Output of a DFT surrogate for materials that may not exist (not simulated directly):

ML-HSE06 with spin–orbit coupling run on interface of InGaAs (In fraction 0.875) with AlAsSb (Sb fraction 0.375) grown on InP(110) (remark: this method failed a lab check) finished: barrier height for electrons going from In₀.₈₇₅Ga₀.₁₂₅As to AlAs₀.₆₂₅Sb₀.₃₇₅ = 0.95 eV
ML-HSE06 with spin–orbit coupling run on interface of GaSb with Hg₀.₁₂₅Zn₀.₈₇₅S₀.₄₃₇₅Te₀.₅₆₂₅ grown on InP(110) (remark: this method failed a lab check) finished: barrier height for electrons going from GaSb to Hg₀.₁₂₅Zn₀.₈₇₅S₀.₄₃₇₅Te₀.₅₆₂₅ = -0.11 eV